Machine-learning estimates, not calculations

According to ML-r²SCAN+rVV10, Hf(10-11)/GaP(110) (remark: this method failed a lab check: work of separation) has an interface separation energy of 2.88 J/m2.
At the ML-r²SCAN+rVV10 level, LaZn(100)/TiIr₃(110) shows an interface separation energy of 4.45 J/m2.
At the ML-r²SCAN+rVV10 level, Sr(001) on Ti-ended Ti2SnC(0001) (211 MAX structure) (remark: this method has passed no lab check, and failed one on pairs that react) shows a work of interfacial separation per unit area of 1.61 J/m2.
According to ML-r²SCAN+rVV10, SrRuO₃(100)/NdScO₃(100) (remark: this method failed a lab check: work of separation) has an interface separation energy of 3.34 J/m2.
According to ML-r²SCAN+rVV10, Pnnm Pd2B(101) on P63/mcm Sc5Si3(10-10) has an interface separation energy of 3.4 J/m2.
According to ML-r²SCAN+rVV10, Fm-3m Na2Se(111) on I4/mmm Ba2SnO4(001) has an interface separation energy of 0.63 J/m2.
According to ML-r²SCAN+rVV10, Im-3m W(100) on P21/m ZrTe3(001) has an interface separation energy of 2.24 J/m2.
At the ML-r²SCAN+rVV10 level, Pt₅Se₄(001)/HfH₂(112) shows an interface separation energy of 2.16 J/m2.
At the ML-r²SCAN+rVV10 level, NbPd₃(001)/PtF₄(010) (remark: this method failed a lab check: work of separation) shows an interface separation energy of 4.27 J/m2.
According to ML-r²SCAN+rVV10, SrNbO₃(010)/YSe(100) has an interface separation energy of 1.86 J/m2.
At the ML-r²SCAN+rVV10 level, Co₂FeAl(100)/ZnTe(110) (remark: this method failed a lab check: work of separation) shows an interface separation energy of 1.83 J/m2.
At the ML-r²SCAN+rVV10 level, Pm-3m CoAl(110) on R-3m TlBiS2(0001) (remark: this method failed a lab check: work of separation) shows an interface separation energy of 0.78 J/m2.
At the ML-r²SCAN+rVV10 level, the Mg(0001)/MgB-terminated MgB₂(10−14) interface (remark: this method has passed no lab check, and failed one on pairs that react) shows a work of interfacial separation per unit area of 1.73 J/m2.
According to ML-r²SCAN+rVV10, Nb(100)/CoSn₂(110) has an interface separation energy of 3.44 J/m2.
According to ML-r²SCAN+rVV10, Pd₃Sn(110)/InGaAs₂(001) [zincblende (100)] (remark: this method failed a lab check: work of separation) has an interface separation energy of 1.99 J/m2.
At the ML-r²SCAN+rVV10 level, Si(100)/Zn₂SnO₄(001) [spinel (100)] shows an interface separation energy of 2.17 J/m2.
At the ML-r²SCAN+rVV10 level, InS(101)/SiC(111)B (F-43m) shows an interface separation energy of 1.58 J/m2.
According to ML-r²SCAN+rVV10, orthorhombic BiVO₄(010)/NaF(100) has an interface separation energy of 0.34 J/m2.
At the ML-r²SCAN+rVV10 level, BiAlO₃(11-20)/LiB₃O₅(100) shows an interface separation energy of 1.77 J/m2.
At the ML-r²SCAN+rVV10 level, Cu₃Al(100)/BaTe₃(100) (remark: this method failed a lab check: work of separation) shows an interface separation energy of 1.53 J/m2.
According to ML-r²SCAN+rVV10, Fd-3m Bi2Ir2O7(111) on R-3m PdCoO2(0001) has an interface separation energy of 3.26 J/m2.
At the ML-r²SCAN+rVV10 level, P21/c Pd7Se2(001) on Fd-3m ZrMo2(110) shows an interface separation energy of 4.52 J/m2.
At the ML-r²SCAN+rVV10 level, Dy(0001)/BP(111)B (remark: this method failed a lab check: work of separation) shows an interface separation energy of 3.64 J/m2.
According to ML-r²SCAN+rVV10, HoMg(100)/Ba₂ZnSb₂(011) (remark: this method failed a lab check: work of separation) has an interface separation energy of 1.5 J/m2.